Surrogate-model predictions

Calculations on the cubic YZn (110)/orthorhombic InGaN2 (010) [wurtzite (10-10)] interface with surrogate r2SCAN+rVV10 (remark: this method failed a lab check: work of separation) yield a work of interfacial separation of 2.62 J/m2.

With surrogate r2SCAN+rVV10, we obtain for the orthorhombic SrRuO3 (100)/cubic CaF2 (110) interface (remark: this method failed a lab check: work of separation) a work of interfacial separation of 1.22 J/m2.

With surrogate r2SCAN+rVV10, we obtain for the tetragonal CaO2 (001)/cubic Ca2Ta2O7 (100) interface a work of interfacial separation of 0.94 J/m2.

With surrogate r2SCAN+rVV10, we obtain for the tetragonal ZnAl2Se4 (100)/cubic AgCl (100) interface a work of interfacial separation of 0.32 J/m2.

Calculations on the cubic DyH2 (110)/monoclinic Hf2Te (100) interface with surrogate r2SCAN+rVV10 yield a work of interfacial separation of 1.47 J/m2.

Calculations on the cubic Ta (110)/tetragonal Mo3B2 (110) interface with surrogate r2SCAN+rVV10 yield a work of interfacial separation of 5.69 J/m2.

With surrogate r2SCAN+rVV10, we obtain for I41/a CaWO4(001) on Fm-3m Cs2PtCl6(100) a work of interfacial separation of 0.21 J/m2.

Calculations on the cubic TmIn3 (100)/tetragonal Ba2ZrO4 (001) interface with surrogate r2SCAN+rVV10 (remark: this method failed a lab check: work of separation) yield a work of interfacial separation of 0.85 J/m2.

With surrogate r2SCAN+rVV10, we obtain for Fe(110) on LaB6(111) (calcium hexaboride structure) (remark: this method has passed no lab check, and failed one on pairs that react) a work of separation (WoS) of 2.97 J/m2.

Calculations on the cubic SrF2 (110)/monoclinic LiTa3O8 (110) interface with surrogate r2SCAN+rVV10 yield a work of interfacial separation of 0.31 J/m2.

Calculations on Fm-3m LiBr(110) on P-43m Cu3NbSe4(110) with surrogate r2SCAN+rVV10 yield a work of interfacial separation of 0.58 J/m2.

Calculations on the cubic ZrRu (100)/cubic RbBr (100) interface with surrogate r2SCAN+rVV10 (remark: this method failed a lab check: work of separation) yield a work of interfacial separation of 0.7 J/m2.

Calculations on the orthorhombic YScO3 (100)/monoclinic Cu2SiSe3 (010) interface with surrogate r2SCAN+rVV10 yield a work of interfacial separation of 1.35 J/m2.

With surrogate r2SCAN+rVV10, we obtain for W2C (111) covered by Rh (111) (remark: this method has passed no lab check, and failed one on pairs that react) a work of separation (WoS) of 4.45 J/m2.

With surrogate r2SCAN+rVV10, we obtain for the cubic Na (100)/cubic SrTl (111) interface a work of interfacial separation of 0.84 J/m2.

With surrogate r2SCAN+rVV10, we obtain for R3m NiS(02-21) on C2/m TaAs2(20-1) a work of interfacial separation of 1.21 J/m2.

With surrogate r2SCAN+rVV10, we obtain for Im-3m Na(100) on I4/mcm W2B(211) a work of interfacial separation of 1.44 J/m2.

With surrogate r2SCAN+rVV10, we obtain for the rhombohedral Ga2O3 (0001)/tetragonal CuBS2 (103) interface a work of interfacial separation of 0.85 J/m2.

Calculations on the cubic PdCu3 (111)/tetragonal TaRu (101) interface with surrogate r2SCAN+rVV10 yield a work of interfacial separation of 4.34 J/m2.

With surrogate r2SCAN+rVV10, we obtain for P63/mmc Ti2GaC(0001) on Pm-3m YPd3(111) a work of interfacial separation of 3.76 J/m2.

Calculations on the cubic ThTe (111)/tetragonal TiAl3 (101) interface with surrogate r2SCAN+rVV10 yield a work of interfacial separation of 2.74 J/m2.

Calculations on the cubic Pd (111)/rhombohedral InSe (0001) interface with surrogate r2SCAN+rVV10 (remark: this method failed a lab check: work of separation) yield a work of interfacial separation of 1.07 J/m2.

Calculations on the hexagonal AuSn (0001)/hexagonal TiB2 (0001) interface with surrogate r2SCAN+rVV10 yield a work of interfacial separation of 3.82 J/m2.

With surrogate r2SCAN+rVV10, we obtain for Fm-3m Rh(111) on Pm-3m LaZn(110) a work of interfacial separation of 3.91 J/m2.

With surrogate r2SCAN+rVV10, we obtain for the hexagonal PdTe (10-11)/orthorhombic RuSb2 (110) interface (remark: this method failed a lab check: work of separation) a work of interfacial separation of 1.15 J/m2.

Calculations on the orthorhombic FeAs2 (010)/orthorhombic NdRhO3 (001) interface with surrogate r2SCAN+rVV10 yield a work of interfacial separation of 1.65 J/m2.

With surrogate r2SCAN+rVV10, we obtain for the rhombohedral PtTe (0001)/tetragonal NbBO4 (110) interface (remark: this method failed a lab check: work of separation) a work of interfacial separation of 0.26 J/m2.

With surrogate r2SCAN+rVV10, we obtain for TeO2 (101) covered by Ir (111) (remark: this method failed a lab check: a work of adhesion's change between two substrates) a work of separation (WoS) of 0.87 J/m2.

With surrogate r2SCAN+rVV10, we obtain for the hexagonal NbB2 (10-11)/cubic InAs (110) interface (remark: this method failed a lab check: work of separation) a work of interfacial separation of 1.28 J/m2.

Calculations on the trigonal Li2CeP2 (10-11)/orthorhombic Cu3PSe4 (010) interface with surrogate r2SCAN+rVV10 yield a work of interfacial separation of 0.81 J/m2.

Calculations on the orthorhombic Sr2Nb2O7 (010)/monoclinic LaTaO4 (100) interface with surrogate r2SCAN+rVV10 yield a work of interfacial separation of 1.56 J/m2.

With surrogate r2SCAN+rVV10, we obtain for the cubic K (100)/hexagonal PtSn (10-10) interface a work of interfacial separation of 1.23 J/m2.